Estimated by a model fitted to DFT

[ML-r2SCAN+rVV10] hexagonal Tm(10-10) on a cubic AlAs(110) substrate (remark: this method failed a lab check: work of separation): work of separation = 2.23 J/m²
[ML-r2SCAN+rVV10] hexagonal Ti(10-10) on an orthorhombic Ni₂Si(100) substrate: work of separation = 4.87 J/m²
[ML-r2SCAN+rVV10] hexagonal ZrB₂(10-11) on a cubic ZnTe(110) substrate (remark: this method failed a lab check: work of separation): work of separation = 1.29 J/m²
[ML-r2SCAN+rVV10] tetragonal HgCdTe₂(112) [zincblende (110)] on an orthorhombic LiC(101) substrate: work of separation = 0.27 J/m²
[ML-r2SCAN+rVV10] tetragonal MoSi₂(101) on an orthorhombic Zr₃AlN(010) substrate: work of separation = 4.25 J/m²
[ML-r2SCAN+rVV10] cubic NbIr₃(110) on a rhombohedral MgAl₂Se₄(0001) substrate (remark: this method failed a lab check: work of separation): work of separation = 1.42 J/m²
[ML-r2SCAN+rVV10] Be(0001) on MoN(10−10) (δ-MoN structure) (remark: this method has passed no lab check, and failed one on pairs that react): work of separation = 2.66 J/m²
[ML-r2SCAN+rVV10] cubic LaMg(111) on a cubic Pt(100) substrate: work of separation = 4.51 J/m²
[ML-r2SCAN+rVV10] Im-3m Nb(100) on Pm-3m HfRu(100): work of separation = 6.61 J/m²
[ML-r2SCAN+rVV10] P63/mmc Co(0001) on I4/m Ba2CaWO6(110) (remark: this method failed a lab check: work of separation): work of separation = 1.14 J/m²
[ML-r2SCAN+rVV10] cubic CoSi₂(111) on a hexagonal ZnS(10-10) substrate (remark: this method failed a lab check: work of separation): work of separation = 1.12 J/m²
[ML-r2SCAN+rVV10] cubic Cu(110) on an orthorhombic Ca₂Ge(011) substrate (remark: this method failed a lab check: work of separation): work of separation = 2.08 J/m²
[ML-r2SCAN+rVV10] cubic LaZn(110) on a monoclinic LuTaO₄(010) substrate (remark: this method failed a lab check: work of separation): work of separation = 1.08 J/m²
[ML-r2SCAN+rVV10] hexagonal ZrNi₃(10-10) on a cubic Pd(100) substrate: work of separation = 4.24 J/m²
[ML-r2SCAN+rVV10] ZrC(110) covered by NiAl(110) (remark: this method has passed no lab check, and failed one on pairs that react): work of separation = 3.51 J/m²
[ML-r2SCAN+rVV10] MoN(10−10) covered by CuPd(110) (remark: this method has passed no lab check, and failed one on pairs that react): work of separation = 2.52 J/m²